Estimates from a network trained on simulations for real and hypothetical materials

We ran ML-r2SCAN on TaGaC (space group Pma2) and found that its modulus of elasticity in shear is 108 GPa.
When Ba2CaMgU4O16 (space group C2/m) is calculated with ML-r2SCAN, the modulus of elasticity in shear is 43.3 GPa.
When NiCuGeAs (space group R-3m) is calculated with ML-r2SCAN+rVV10, the modulus of elasticity in shear is 30.3 GPa.
We ran ML-r2SCAN on TaMo3Ir4Sn4 (space group P-43m) and found that its modulus of elasticity in shear is 63 GPa.
We ran ML-r2SCAN+rVV10 on Ta2Fe4ZnSi (space group Cm) and found that its modulus of elasticity in shear is 102 GPa.
We ran ML-r2SCAN on La4Dy8In3Ni2Pd (space group F-43m) and found that its modulus of elasticity in shear is 26.4 GPa.
We ran ML-r2SCAN on Tb2ZrNiAu (space group P4/nmm) and found that its modulus of elasticity in shear is 31.2 GPa.
When AcLaMn4N8 (space group Pnma) is calculated with ML-r2SCAN, the modulus of elasticity in shear is 65 GPa.